Surrogate-model predictions for known or invented materials

amorphous Si36La3.1O29.2N31.7; ML-r²SCAN with HSE06's shift (remark: a learned potential made the glass; this method failed a lab check); predicted optical gap E_opt from Tauc extrapolation: 4.96 eV
HfSe6Zr2 in P1; ML-r²SCAN+rVV10 (remark: without LO-TO splitting); highest phonon wavenumber at q = 0 (without LO–TO splitting): 253 cm^-1
Yb2Zn17 in R-3m; ML-r2SCAN meta-GGA; electron-phonon resistivity at 300 K: 17.6 μΩ-cm
IrSe3Si in P-31m, (0001)-oriented surface; ML-r²SCAN+rVV10; ionization potential (IP): 5.54 eV
Cu3Pt4Sc in I4/mmm; ML-r2SCAN meta-GGA; shear modulus μ: 68 GPa
TiIrZnGa in F-43m, temperature: 300; ML-r2SCAN meta-GGA; direction-averaged phonon thermal conductivity of the isotopically pure crystal at 300 K from the Boltzmann transport equation with r2SCAN: 3.8 W/(m K)
Mn3Al4Fe3Ge2 in P4/mmm; ML-r2SCAN meta-GGA; shear modulus μ: 69 GPa
HfNb2O7 in Cm; ML-r²SCAN+rVV10; valence-band hole effective mass: 3.7 m_e
NiSe3 in bilayer form; ML-r²SCAN+rVV10 (remark: this method failed a lab check); ideal work of separation: 0.446 J/m^2
B2NaO6Ta in R-3; ML-r²SCAN+rVV10; formation energy per atom: -2.78 eV per atom
Ba2S10Sb4Sn in P4_2/mbc; ML-r²SCAN and r²SCAN+rVV10; ε_∞: 7.31
amorphous Ti18Nb9.2Lu5.6O67.3; ML-r²SCAN+rVV10 (remark: a learned potential made the glass); per-atom formation energy: -3.25 eV per atom
hexagonal Co(10-11)/tetragonal Cu2ZnGeS4(001) interface; ML-r²SCAN+rVV10 with HSE06 band edges (remark: this method failed a lab check); E_c − E_F at the interface: 0.80 eV
amorphous P27.2Al3.4O62.5N6.9; ML-r²SCAN+rVV10 (remark: a learned potential made the glass); modulus of elasticity in tension: 63 GPa
O5RaSrW in P2_1/c; ML-r2SCAN meta-GGA; low-frequency dielectric constant: 21.1
Mg4PtSn in P4/nbm, (2 1 -1)-oriented surface; ML-RPBE; H adsorption energy (RPBE): -0.19 eV
CuGa2In2Ir in I4/mmm; ML-r2SCAN meta-GGA; bulk modulus K: 102 GPa
B2CaGa6P10Th in P2_1; ML-HSE06 hybrid DFT; predicted band gap: 1.17 eV
a-Sm0.9Si0.1O1.55 on GaN; ML-r²SCAN with hybrid band edges (remark: a learned potential made the glass; this method failed a lab check; 4f levels left out); CBO (Sm0.9Si0.1O1.55 minus GaN): 1.58 eV
Be7P3ON9 in Pmm2, (001) surface; ML-r2SCAN meta-GGA; γ_surf: 2.03 J/m^2
Ga6Ge2S3Se2 in Pm; ML-r2SCAN meta-GGA; formation energy per atom: -0.53 eV per atom
AgInSe3Zn in Cm, strontium replacing silver (Sr_Ag); an ML model of the study of a defect (r²SCAN, against HSE06's band edges) (remark: further charges may be stable); mid-gap defect formation energy in the most favourable chemical-potential limit: 1.40 eV
ordered HgS0.25Se0.75 in Pmm2, sulfur antisite on the mercury site (S_Hg); ML-r²SCAN+rVV10 with HSE06 band edges (remark: further charges may be stable); (0/+) CTL above the VBM: 0.13 eV
N7Nb3Pd3Ti9 in R3m; ML-r2SCAN meta-GGA; bulk modulus K: 226 GPa